Approximate values from a learned model for real and hypothetical materials (not simulated directly).

When an Ag_Ca center in calcium magnesium carbonate (CaMg(CO3)2) in R-3, rhombohedral (in the growth limit that most favours this defect) is calculated with ML-r²SCAN with HSE06 band edges (remark: further charges may be stable), the midgap formation energy is 0.09 eV.

We ran ML-r²SCAN with HSE06 band edges on a Ca_Ba center in BaSb2B2O7 in R32, rhombohedral (in the growth limit that most favours this defect) (remark: further charges may be stable) and found that its midgap formation energy is 1.34 eV.

We ran ML-r²SCAN with HSE06 band edges on F on S's site in BeS in Pbca (in the growth that favours it most) (remark: further charges may be stable) and found that its midgap formation energy is 1.44 eV.

We ran an ML model of the study of a defect (r²SCAN, against HSE06's band edges) on a W_Ge center in zinc germanate (Zn2GeO4) in I-42d, tetragonal (remark: further charges may be stable) and found that its E_form (mid-gap Fermi level, growth conditions favoring the defect) is -0.58 eV.

When a Ga_i center in orthorhombic magnesium tin nitride (in the growth limit that most favours this defect) is calculated with ML-r²SCAN with HSE06 band edges (remark: further charges may be stable), the midgap formation energy is 3.32 eV.

We ran ML-r²SCAN with HSE06 band edges on a H_i center in Sc6TeO12 in R-3, rhombohedral (in the growth limit that most favours this defect) (remark: further charges may be stable) and found that its midgap formation energy is 0.80 eV.

We ran an ML model of the study of a defect (r²SCAN+rVV10, against HSE06's band edges) on a H_i center in ordered Zn0.5Cd0.5Te in R3m, rhombohedral (remark: further charges may be stable) and found that its E_form (mid-gap Fermi level, growth conditions favoring the defect) is 2.04 eV.

We ran ML-r²SCAN with HSE06 band edges on a Hf_Ge center in BaCu2GeS4 in P3_121, trigonal (in the growth limit that most favours this defect) (remark: further charges may be stable) and found that its midgap formation energy is 0.90 eV.

When a S_Se center in Mg6SeS5 in C2/m, monoclinic (in the growth limit that most favours this defect) is calculated with ML-r²SCAN with HSE06 band edges (remark: further charges may be stable), the midgap formation energy is -0.07 eV.

We ran ML-r²SCAN with HSE06 band edges on S vacancy in Ag2MgSiS4 in Pc (in the growth that favours it most) (remark: further charges may be stable) and found that its midgap formation energy is 2.14 eV.

When a Cu_Hg center in ordered Hg0.5Cd0.5S in Pmn2_1, orthorhombic (in the growth limit that most favours this defect) is calculated with ML-r²SCAN+rVV10 with HSE06 band edges (remark: further charges may be stable), the midgap formation energy is 0.46 eV.

We ran ML-r²SCAN+rVV10 with HSE06 band edges on a N_O center in tungsten dioxide (WO2) in P6_3/mmc, hexagonal (in the growth limit that most favours this defect) (remark: further charges may be stable) and found that its midgap formation energy is 0.74 eV.

When an As_i center in B3AlAs4 in I-42m, tetragonal (in the growth limit that most favours this defect) is calculated with ML-r²SCAN with HSE06 band edges (remark: further charges may be stable), the midgap formation energy is 5.99 eV.

When interstitial Al in Tl5Nb2S4Cl9 in Immm is calculated with an ML model of the study of a defect (r²SCAN+rVV10, against HSE06's band edges) (remark: further charges may be stable), the E_form (mid-gap Fermi level, growth conditions favoring the defect) is 2.81 eV.

We ran ML-r²SCAN with HSE06 band edges on F on Se's site in HgGa4P4Se in R3m (in the growth that favours it most) (remark: further charges may be stable) and found that its midgap formation energy is 0.76 eV.

When a S_As center in löllingite (iron diarsenide) (in the growth limit that most favours this defect) is calculated with ML-r²SCAN with HSE06 band edges (remark: further charges may be stable), the midgap formation energy is 0.27 eV.

When a Fe_Bi center in Bi2(SeO3)2(SeO4) in C2/c, monoclinic is calculated with an ML model of the study of a defect (r²SCAN, against HSE06's band edges) (remark: further charges may be stable), the E_form (mid-gap Fermi level, growth conditions favoring the defect) is 1.41 eV.

When an Y_i center in yttrium sesquiselenide (Y2Se3) in C2/m, monoclinic (in the growth limit that most favours this defect) is calculated with ML-r²SCAN with HSE06 band edges (remark: further charges may be stable), the midgap formation energy is -1.78 eV.

When a P_S center in Ca2ZnHfS5 in Cmc2_1, orthorhombic (in the growth limit that most favours this defect) is calculated with ML-r²SCAN with HSE06 band edges (remark: further charges may be stable), the midgap formation energy is 1.37 eV.

When a Mg_Te center in Co2Zn2TeSe3 in C2, monoclinic is calculated with an ML model of the study of a defect (r²SCAN+rVV10, against HSE06's band edges) (remark: further charges may be stable), the E_form (mid-gap Fermi level, growth conditions favoring the defect) is 2.97 eV.

We ran ML-r²SCAN+rVV10 with HSE06 band edges on a Co_i center in ordered ZnTe0.8S0.2 in Imm2, orthorhombic (in the growth limit that most favours this defect) (remark: further charges may be stable) and found that its midgap formation energy is 1.82 eV.

We ran an ML model of the study of a defect (r²SCAN+rVV10, against HSE06's band edges) on a Zr_V center in vanadia (V2O5) in P2_1/m, monoclinic (remark: further charges may be stable) and found that its E_form (mid-gap Fermi level, growth conditions favoring the defect) is 2.14 eV.

When an I_O center in PmScSiO5 in C2/c, monoclinic (in the growth limit that most favours this defect) is calculated with ML-r²SCAN with HSE06 band edges (remark: further charges may be stable), the midgap formation energy is 2.29 eV.

When a Ba_Ge center in Ba7Ge(BO3)6 in R-3, rhombohedral (in the growth limit that most favours this defect) is calculated with ML-r²SCAN with HSE06 band edges (remark: further charges may be stable), the midgap formation energy is 1.46 eV.

We ran ML-r²SCAN with HSE06 band edges on a Sc_Ca center in CaAgScS3 in P2_1/m, monoclinic (in the growth limit that most favours this defect) (remark: further charges may be stable) and found that its midgap formation energy is 1.13 eV.

When interstitial H in Bi12SnO20 in I23 is calculated with an ML model of the study of a defect (r²SCAN, against HSE06's band edges) (remark: further charges may be stable), the E_form (mid-gap Fermi level, growth conditions favoring the defect) is 0.19 eV.

When N on O's site in CaTa2O6 in P-31m (in the growth that favours it most) is calculated with ML-r²SCAN with HSE06 band edges (remark: further charges may be stable), the midgap formation energy is 1.79 eV.

We ran ML-r²SCAN with HSE06 band edges on a Cr_Ba center in Ba5Ta4O15 in P-3m1, trigonal (in the growth limit that most favours this defect) (remark: further charges may be stable) and found that its midgap formation energy is 1.14 eV.

We ran ML-r²SCAN+rVV10 with HSE06 band edges on Nb on Cd's site in Cd3Se2S in Cc (in the growth that favours it most) (remark: further charges may be stable) and found that its midgap formation energy is 1.50 eV.

When a Te_As center in ordered Ga0.875Al0.125As in P-4, tetragonal (in the growth limit that most favours this defect) is calculated with ML-r²SCAN with HSE06 band edges (remark: further charges may be stable), the midgap formation energy is 0.48 eV.

When a Ba_Cd center in Ba2SrZn2Cd4O9 in P-31m, trigonal (in the growth limit that most favours this defect) is calculated with ML-r²SCAN with HSE06 band edges (remark: further charges may be stable), the midgap formation energy is 0.97 eV.

When Te on Cd's site in Cd4TeS3 in Pmm2 (in the growth that favours it most) is calculated with ML-r²SCAN+rVV10 with HSE06 band edges (remark: further charges may be stable), the midgap formation energy is 1.79 eV.